According to ML-r²SCAN+rVV10 with HSE06 band edges, La(001) on Y2O3(110) (bixbyite structure) has an electron barrier of 1.1 eV. According to ML-r²SCAN+D3, Ge–As–Sb–Te–Se glass (6 at.% Ge, 22 at.% As, 16 at.% Sb, 46 at.% Te and 10 at.% Se) (remark: a learned potential made the glass) has a predicted gap without tail states of 1.1 eV.